Surrogate-model predictions

Pm-3m LuPd(110) on C2/m NbAs2(001); surrogate r2SCAN+rVV10; interfacial work of separation: 3.28 J/m^2